Surrogate-model predictions for real and hypothetical materials (not calculations)

According to ML-r2SCAN with HSE06 band edges, an interstitial hydrogen atom in triclinic Ba3Nb2O18P4 (#2) (remark: further charges may be stable) has a transition level ε(0/-1) measured from the VBM of 4.5 eV. At the ML-r2SCAN with HSE06 band edges level, an oxygen atom occupying a phosphorus lattice site in γ-MnP4 (remark: further charges may be stable) shows a transition level ε(0/-1) measured from the VBM of 1.2 eV. At the ML-HSE level, N on S's site in AgCuAl2S4 (I-42m) (remark: further charges may be stable) shows a transition level ε(0/-1) measured from the VBM of 0.7 eV. At the ML-r2SCAN+rVV10 with HSE06 band edges level, Li vacancy in LiSbSe3 (I-43m) (remark: further charges may be stable) shows a transition level ε(0/-1) measured from the VBM of 0.4 eV.